This document contains no calculations or measurements, only machine-learned estimates of what each named method would give. Some random noise has been added.

Here the E_bind (positive means attraction) for neutral pair from neutral constituents for a substitutional phosphorus dopant neighboring the chlorine interstitial (P_Ge–Cl_i) in diamond-cubic Ge (Fd-3m, cubic) is given by estimated HSE06 as 0.36 eV.
Result for a single nitrogen interstitial trapped by the vacancy-dopant cluster S3V in diamond cubic Si, estimated HSE06 level, neutral-interstitial binding energy: 1.2 eV.
Based on estimated HSE06, the association energy for neutral defects (> 0 is attractive) for the Cu–Ni complex (Cu_Ge–Ni_Ge) in zincblende Si0.5Ge0.5 (an ordered alloy) is estimated at 0.4 eV.
Using estimated HSE06, we find that the complex binding energy for neutral pair from neutral constituents (energy cost of separating the pair) for Ru on Si's site next to interstitial Al in diamond cubic Si (Fd-3m) is about 2.46 eV.
The value we adopt for the estimated HSE06 total association energy (energy released when the vacancy and all dopants come together, all species neutral) of the BiAl3V complex in diamond cubic Si is about 5.1 eV.
At the estimated HSE06 level, the E_b for neutral defects (positive if bound) for a pair made of aluminum substituting for silicon and palladium substituting for germanium in zincblende SiGe (ordered alloy) is 0.5 eV.
The estimated HSE06 functional places the binding energy (positive if they attract) (between neutral defects) for the selenium-sodium pair (Se_Si–Na_i) in zincblende GeSi (an ordered alloy) at 1.0 eV.
With the estimated HSE06 functional, the binding energy for neutral defects (positive if bound) for the B_i–Nb_i complex in Si-I works out to about 1.4 eV.
The estimated HSE06 result for the Eb for neutral pair from neutral constituents (energy cost of separating the pair) of a substitutional nickel atom paired with a substitutional niobium atom in diamond cubic Si (Fd-3m) is 2.5 eV.
Question: For the Sb3V cluster in Si-I after capturing interstitial molybdenum, what is the sequential binding energy (energy with which the preformed neutral cluster holds one further neutral interstitial) in estimated HSE06? Answer: 2.0 eV.
Density functional theory with estimated HSE06 puts the binding energy E_b for neutral pair from neutral constituents (positive if bound) for the F-Sc pair (F_Si–Sc_Si) in zinc blende Si₀.₅Ge₀.₅ (F4̄3m, no. 216, modeled as an ordered alloy) at 2.7 eV.
For a system consisting of an extra palladium atom between lattice sites bound to a monovacancy with two C substituted in its first shell in α-germanium (remark: all defects neutral), the estimated HSE06 incremental interstitial binding energy is 3.46 eV.
Property: incremental binding energy (separate cluster and interstitial minus the combined complex, all neutral); system: an extra lithium atom between lattice sites added to a vacancy decorated with two Sb on adjacent substitutional sites in α-germanium; estimated HSE06 value: 1.5 eV.
Note on Hf on Ge's site next to interstitial W in zinc-blende SiGe (F-43m, an ordered alloy): binding energy of the complex (isolated defects minus complex) for neutral defects with estimated HSE06 is about 1.1 eV.
For a pair made of Zn at the Ge position and Br at the Si position in zinc blende SiGe (ordered arrangement of the alloy atoms), the E_b (neutral pair from neutral constituents, > 0 is attractive) at the estimated HSE06 level of theory is 2.7 eV.
Note that the estimated HSE06 binding energy (neutral defects, positive means attraction) for hafnium on the silicon site neighboring an interstitial gold atom in zinc blende GeSi (an ordered alloy) is 2.0 eV.
[estimated HSE06] The binding energy E$_b$ (neutral pair from neutral constituents, positive means attraction) for a Hf-for-Si substitution complexed with a Pd-for-Si substitution in zincblende Si$_{0.5}$Ge$_{0.5}$ (ordered alloy) is 0.62 eV.
